Estimates, from a fitted model

For each compound: ML-estimated volume per atom [Å³]; ML-estimated Young's modulus [GPa]; ML-estimated α_L [ppm/°C]; ML-estimated bulk modulus [GPa]; ML-estimated heat of formation [eV/atom]
Ho2V2In [P4/mbm] 22, 103, 10.5, 80, -0.23
cubic Sb₂CuSe₄ [Fd3̄m, #227] 25, 36.6, 14.5, 42, -0.26
FePSO7 12.1, 96, 8.4, 58, -1.87
Y3Sc2Al4 23, 98, 12.6, 69, -0.51
TbRh₉Fe₄Si₆ 13.7, 229, 10.2, 220, -0.73
NaNb3(BiO3)4 13.7, 114, 10.1, 90, -2.09
RbFeCuF₆ 14.5, 55, 17.3, 40, -2.48
RbNb₅V₃F₂₃ 13.8, 67, 15.3, 46, -3.11
H₅Se₂Cl 16.7, 9.9, 29.9, 8, -0.20
BaCu₂Mo₂O₇ 14.3, 70, 13.0, 58, -1.97
Pd₂GeC₉ClO₉ 17.9, 19.0, 16.8, 14, -0.64
SmPbAu 26, 94, 13.3, 80, -0.76
TlGaF₄ 14.8, 60, 18.7, 48, -2.57
Sr₅Au₃O₉F 15.2, 113, 14.0, 100, -2.09
BaAg₂Hg₀.₄Sr₁.₆O₄ 17.9, 79, 13.7, 71, -1.85
monoclinic CaCdB₂O₅ [C2/c, #15] 11.4, 107, 9.6, 100, -2.62
Mn₂.₅₆Al₁.₃₄₉In₀.₀₇₁Ge₀.₀₂ 13.3, 188, 15.8, 120, -0.24
KH₅N₂ 10.7, 28.2, 27.3, 15, -0.28
EuP3O9 13.3, 85, 10.5, 57, -2.74
C₁₆H₁₄Ni₃Se₁₂ 15.2, 19.8, 22.1, 14, 0.10
K₂LiDyBr₆ 32, 22.1, 35.7, 17, -2.08
GeTe₃O₈ 14.3, 71, 13.2, 40, -1.32
BaPrSi₁.₆₂Ge₀.₃₈S₆ 24, 57, 12.8, 44, -1.59
Rb2C2MoS5O4 22, 21.2, 26.4, 14, -1.12
Co₃La(BO₃)₃ 10.4, 139, 9.9, 130, -2.37
ZnCd₃(SF₂)₂ 16.4, 73, 15.3, 77, -1.81
B₂Ba₄SeO₁₀ 15.6, 72, 15.8, 69, -2.73
KAlSi₂C₆S₅ 21, 33.5, 14.3, 21, -0.34
GeMo₂C₁₀Cl₂O₁₀ 18.2, 23.9, 11.5, 18, -0.77
Sr₁₅YbAl₂Sb₉As₂ 34, 54, 16.5, 38, -1.09
Cs₃La₂P₃H₂O₁₃ 15.8, 54, 17.4, 46, -2.77
Na₇Rb₃Sb₃Pd₆F₃₁ 15.6, 39.4, 26.8, 36, -2.33